These calculated values have been blurred a little, so none is exact

The Y<sub>Hf</sub>-Al<sub>Hf</sub> complex in polar orthorhombic HfO<sub>2</sub> (Pca2<sub>1</sub>) was studied in approximate hybrid DFT (HSE06), where its E(0/2−) - E<sub>VBM</sub> equals 1.43 eV.